Properties predicted by machine learning

SbSc₄N₃ [P6₃/mmc, no. 194] was studied in ML-r²SCAN, where its absorptive part of the interband relative permittivity at 1.5 eV equals 14.
Within ML-r²SCAN, YNi₂ [I4₁/amd, no. 141] is found to have an absorptive part of the interband relative permittivity at 1.5 eV of 33.
Within ML-r²SCAN, MgRhIn₄ [Cmcm, no. 63] is found to have an absorptive part of the interband relative permittivity at 1.5 eV of 34.
Within ML-r2SCAN+rVV10, CsCu₆ [P3̄m1, no. 164] is found to have an absorptive part of the interband relative permittivity at 1.5 eV of 9.
Li₃CaAl₂InCu₅ [Cmmm, no. 65] was studied in ML-r²SCAN, where its absorptive part of the interband relative permittivity at 1.5 eV equals 13.
Within ML-r²SCAN, LaIrAl [Pnma, no. 62] is found to have an absorptive part of the interband relative permittivity at 1.5 eV of 24.
Within ML-r²SCAN, Y6CoIn2 [Immm] is found to have an absorptive part of the interband relative permittivity at 1.5 eV of 22.
Within ML-r²SCAN, Ni₃Ir [Pm3̄n, no. 223] is found to have an absorptive part of the interband relative permittivity at 1.5 eV of 41.